Estimates for ideal, clean interfaces

crystal & theory & remark & work of separation W_sep [J/m2] \\
\hline
TiRu (110) deposited on LaLuO3 (111) & estimated r2SCAN+rVV10 & this method failed a lab check: work of separation & 1.85 \\